Machine-learning estimates, not calculations

surrogate HSE06 gives Nb on Ga's site next to Sn on Ga's site in wurtzite GaN (P63mc) a pairing energy for Nb(Ga)⁰ + Sn(Ga)¹⁺ → (Nb(Ga)-Sn(Ga))¹⁺ (isolated defects minus complex) of 0.11 eV.